Learned estimates of DFT results for possibly hypothetical materials:

## Sr4O3F2 (C2/m)
ML-DFT-r2SCAN results
refractive index: 1.69

## Re2Cu3Pt4 (#12)
ML-DFT-r2SCAN results
volumetric mass density: 17.8 g/cm3

## Sc2MnCrO6 (#33)
ML-r2SCAN+U results
F_vib(1000 K): -179 meV/atom

## Zn2NiGa2 (#127)
ML-DFT-r2SCAN results
optical dielectric constant (imaginary part, 633 nm): 37.5

## Ti2IrZn3 (#69)
ML-DFT-r2SCAN results
cohesive energy per atom: 3.88 eV atom⁻¹

## Y5Pd2O12 (#12)
ML-DFT-r2SCAN results
lowest free-carrier plasma energy: 0.42 eV

## NaBaF3 (#15)
ML-DFT-r2SCAN results
energy separation ΔE to the next valence band: 0.001 eV

## LaGeSn (#129)
ML-DFT-r2SCAN results
interband ε_2 at 1 eV: 25.2